* Ge(110)/YCu₂ interface: ML-r²SCAN with HSE06 band edges (remark: this method failed a lab check) n-type SBH 0.48 eV
* a-Ge–Sb–Se (20 at.% Ge, 24 at.% Sb and 56 at.% Se): an ML model of a learned potential mass density 4.86 g/cm^3